Machine-learning estimates, not calculations

ML-estimated r²SCAN+rVV10 gives a rhombohedral arsenic(0001)/cubic carbon(111) stack (remark: this method failed a lab check: work of separation) a work of separation of 2.45 J/m2.
ML-estimated r²SCAN+rVV10 gives an orthorhombic FeAl3Si2(001)/monoclinic arsenic triselenide (010) stack (remark: this method failed a lab check: work of separation) a work of separation of 1.22 J/m2.
ML-estimated r²SCAN+rVV10 predicts that an α-Li2O(111)/cubic boron phosphide (111)A stack has a work of separation of 1.72 J/m2.
ML-estimated r²SCAN+rVV10 gives a tetragonal Hf3Si2(111)/tetragonal niobium phosphide (101) stack a work of separation of 3.94 J/m2.
ML-estimated r²SCAN+rVV10 predicts that a monoclinic Ni3Sn4(001)/emplectite BiCuS2(001) stack (remark: this method failed a lab check: work of separation) has a work of separation of 1.07 J/m2.
ML-estimated r²SCAN+rVV10 gives niobium(110) on top of tellurium dioxide (101) (remark: this method failed a lab check: a work of adhesion's change between two substrates) a work of separation of 3.51 J/m2.
ML-estimated r²SCAN+rVV10 gives an anosovite-type tantalum(V) nitride (110)/rhombohedral gallium oxide (01-12) stack a work of separation of 1.74 J/m2.
ML-estimated r²SCAN+rVV10 predicts that Pm-3m YbIn(111) on Im-3m K(110) has a work of separation of 1.01 J/m2.
ML-estimated r²SCAN+rVV10 gives a cubic HoTl(110)/L12 NbRh3(100) stack a work of separation of 3.92 J/m2.
ML-estimated r²SCAN+rVV10 gives F-43m NiMnSb(100) on Pm-3m Ba3SnO(100) a work of separation of 1.93 J/m2.
ML-estimated r²SCAN+rVV10 predicts that an orthorhombic Ta5B6(010)/γ-Li3PO4(100) stack (remark: this method failed a lab check: work of separation) has a work of separation of 0.77 J/m2.
ML-estimated r²SCAN+rVV10 gives a tetragonal tantalum dioxide (101)/tetragonal titanium diantimonide (110) stack a work of separation of 1.63 J/m2.
ML-estimated r²SCAN+rVV10 predicts that a cubic zirconium oxysulfide (100)/t-HfO2(001) stack has a work of separation of 2.04 J/m2.
ML-estimated r²SCAN+rVV10 predicts that I4/mcm Cr5B3(001) on Im-3m Nb(100) has a work of separation of 4.88 J/m2.
ML-estimated r²SCAN+rVV10 predicts that a NaCl-type indium monotelluride (100)/B2 SmRh(111) stack has a work of separation of 1.99 J/m2.
ML-estimated r²SCAN+rVV10 predicts that a cubic Laves phase YRh2(100)/cubic hafnium dodecaboride (100) stack has a work of separation of 4.37 J/m2.
ML-estimated r²SCAN+rVV10 gives a trigonal magnesium antimonide (10-11)/stannite-type Cu2CdGeTe4(001) stack a work of separation of 0.6 J/m2.
ML-estimated r²SCAN+rVV10 gives CuZn(110) on top of cadmium fluoride (111) (remark: this method failed a lab check: a work of adhesion's change between two substrates) a work of separation of 0.69 J/m2.
ML-estimated r²SCAN+rVV10 predicts that a full-Heusler Co2FeAl(110)/stannite-type silver zinc tin sulfide (001) stack (remark: this method failed a lab check: work of separation) has a work of separation of 1.03 J/m2.
ML-estimated r²SCAN+rVV10 gives I4/mmm TiGa3(001) on Pnma Ba3GeO(010) (remark: this method failed a lab check: work of separation) a work of separation of 1.16 J/m2.
ML-estimated r²SCAN+rVV10 gives palladium(111) on top of divanadium carbide (110) (remark: this method has passed no lab check, and failed one on pairs that react) a work of separation of 4.48 J/m2.
ML-estimated r²SCAN+rVV10 predicts that Fm-3m Au(110) on Cmcm HfSi2(010) has a work of separation of 3.06 J/m2.
ML-estimated r²SCAN+rVV10 gives P4/nmm InBi(001) on R-3c GaF3(10-14) (remark: this method failed a lab check: work of separation) a work of separation of 0.53 J/m2.
ML-estimated r²SCAN+rVV10 predicts that Im-3m K(111) on Pm-3m Ba3SnO(111) has a work of separation of 0.6 J/m2.
ML-estimated r²SCAN+rVV10 predicts that an orthorhombic Ba2ZnAs2(110)/loellingite iron diarsenide (001) stack has a work of separation of 1.07 J/m2.
ML-estimated r²SCAN+rVV10 predicts that Pm-3m Sc3InN(110) on P-6m2 WN(10-10) has a work of separation of 2.6 J/m2.
ML-estimated r²SCAN+rVV10 gives a cubic titanium carbide (100)/CsCl-type HoMg(100) stack a work of separation of 2.45 J/m2.
ML-estimated r²SCAN+rVV10 gives an orthorhombic Ru2Si(010)/tetragonal rubidium tetrafluoroaluminate (001) stack (remark: this method failed a lab check: work of separation) a work of separation of 0.21 J/m2.
ML-estimated r²SCAN+rVV10 predicts that an A15 Nb3Au(111)/A15 tungsten(111) stack has a work of separation of 6.36 J/m2.
ML-estimated r²SCAN+rVV10 predicts that a hexagonal zinc(0001)/orthorhombic Ru5Si3(110) stack has a work of separation of 3.11 J/m2.
ML-estimated r²SCAN+rVV10 gives R-3 YI3(0001) on I4/mmm Ba4Sb2O(001) a work of separation of 0.23 J/m2.
ML-estimated r²SCAN+rVV10 predicts that copper(001) on top of corundum-type gallium oxide (11−20) (remark: this method failed a lab check: a work of adhesion's change between two substrates) has a work of separation of 1.47 J/m2.